Estimated by a model fitted to DFT

Compound, Symmetry, Case, Theory, Remark, Result
θ-Al2O3, C2/m, In on Al's site next to interstitial F, ML-predicted HSE06, shallow levels aren't counted, (+1/0) defect level above the top of the valence band 0.54 eV
baddeleyite-type hafnium oxide, -, defect pair of a substitutional Si impurity at the O site and a substitutional Lu impurity at the Hf site (Si_O–Lu_Hf), estimated HSE06, shallow levels aren't counted, (+3/+1) defect level above the top of the valence band 2.9 eV
monoclinic zirconia, P21/c, defect pair of a substitutional P impurity at the O site and a substitutional C impurity at the Zr site (P_O–C_Zr), ML-HSE06, shallow levels aren't counted, (-3/-5) defect level above the top of the valence band 5.19 eV
beta-Si3N4, P63/m, O on N's site next to interstitial K, ML-estimated HSE06, shallow levels aren't counted, (+2/0) defect level above the top of the valence band 2.91 eV